compound & space group & system & method & remark & result \\
\hline
CsRbS₂H₂ & P2 & - & ML-r²SCAN+rVV10 & - & shear modulus G 6.0 GPa \\
BiCr₃ & Pm-3n & (100) surface & ML-RPBE & - & ΔE_C (RPBE) 1.80 eV \\
La₃As₄ & P4/n & - & ML-r²SCAN+rVV10 & - & estimated band-gap energy 0.00 eV \\
BiAl₅P₄ & P2₁ & (10-2) surface & ML-r2SCAN meta-GGA & - & ionization energy 5.48 eV \\
ScYTe₃ & Fddd & - & ML-r2SCAN meta-GGA & without LO-TO splitting & highest phonon wavenumber at q = 0 (without LO–TO splitting) 234 1/cm \\
β-(In₀.₁₂₅Ga₀.₈₇₅)₂O₃/β-(Al₀.₃₇₅Ga₀.₆₂₅)₂O₃ grown on β-AlGaO₃(−201) & - & - & an ML model of a dielectric-dependent hybrid + spin-orbit coupling & this method failed a lab check & valence band offset (β-In₀.₂₅Ga₁.₇₅O₃ relative to β-Al₀.₇₅Ga₁.₂₅O₃) 0.33 eV \\
Cs2MgSi4Te2S10 & P1 & - & ML-r²SCAN+rVV10 & - & mh* 3.6 m0 \\
VTi₂S₆ & P-1 & - & ML-r²SCAN+rVV10 & - & plasma frequency 0.90 eV \\